Machine-learning estimates, not calculations

estimated r2SCAN gives Nb_int in charge state +2 in LiTaO3 (rhombohedral) an energy barrier for diffusion (excluding formation) of 2.04 eV.

ML-predicted HSE06 predicts that the +2 state of interstitial Au atoms in rhombohedral YOF has a rate-limiting migration barrier of 1.72 eV.

ML-r2SCAN gives the +2 state of Ag interstitial in tetragonal ZrO2 a kinetic barrier to long-range diffusion of 1.96 eV.

surrogate r2SCAN predicts that Ti_int in the +1 charge state in Y2O3 [Ia-3] (bixbyite) has a migration barrier of 1.9 eV.

ML-predicted r2SCAN gives vacancy-mediated Ni_Ti (V_Ti partner) [-2] in TiO2 [I41/amd] (anatase) an activation energy for migration of 2.3 eV.

surrogate r2SCAN predicts that Nb(i) with charge +3 in Y3Al5O12 [Ia-3d] (garnet) has a kinetic barrier to long-range diffusion of 1.48 eV.

surrogate r2SCAN predicts that As_P + V_P complex carrying total charge -1 in GaP [F-43m] (zinc-blende) has a rate-limiting migration barrier of 2.72 eV.

estimated r2SCAN predicts that Be(Cu) diffusing via V(Cu) in fcc Cu has a kinetic barrier to long-range diffusion of 0.65 eV.

ML-estimated r2SCAN gives the He interstitial carrying total charge 0 in CdTe (zinc-blende) a migration barrier of 0.56 eV.

ML-estimated r2SCAN predicts that P_i, q = +5 in Si2N2O (orthorhombic) has a long-range migration barrier of 2.21 eV.

estimated r2SCAN predicts that Nb on the C site paired with a C vacancy [0] in SiC [P63mc] (4H) has a migration enthalpy of 4.98 eV.

surrogate HSE06 predicts that interstitially diffusing N with charge +1 in SrTiO3 [I4/mcm] (tetragonal) has a rate-limiting migration barrier of 1.42 eV.

surrogate HSE06 gives migration of interstitial Sr in WS2 [P63/mmc] (bulk 2H, charge +2) a migration barrier of 1.5 eV.

ML-predicted r2SCAN predicts that N_i in Co [P63/mmc] (hcp) has a migration barrier of 1.17 eV.

surrogate r2SCAN gives interstitially diffusing P in charge state +3 in In2O3 (bixbyite) a rate-limiting migration barrier of 1.65 eV.

surrogate r2SCAN gives Sr substituting Zn and migrating via a Zn vacancy carrying total charge -2 in ZnO [P63mc] (wurtzite) a diffusion barrier of 1.48 eV.

surrogate r2SCAN predicts that Ge_int in the +2 charge state in BN [F-43m] (zinc-blende) has a migration barrier of 2.72 eV.

estimated r2SCAN gives interstitial Be carrying total charge +2 in zinc-blende BAs a migration energy of 1.03 eV.

ML-predicted HSE06 gives vacancy-assisted Si on Te sites (with V_Te) [-2] in ZnTe [F-43m] (zinc-blende) a migration energy of 2.15 eV.

ML-predicted r2SCAN predicts that K_Nb bound to a nearest-neighbour Nb vacancy in Nb (bcc) has a migration barrier of 1.4 eV.

ML-estimated HSE06 predicts that Sn(i), q = +4 in orthorhombic YF3 has a migration barrier of 2.14 eV.

ML-r2SCAN gives the -1 state of Ta_La + V_La complex in La2O3 [P-3m1] (hexagonal) a long-range migration barrier of 1.93 eV.

surrogate HSE06 gives C atom at an interstitial site, q = +4 in BeO [P63mc] (wurtzite) an energy barrier for diffusion (excluding formation) of 2.39 eV.

surrogate HSE06 predicts that the -1 state of diffusing N interstitials in HfO2 [P21/c] (monoclinic) has a diffusion barrier of 2.1 eV.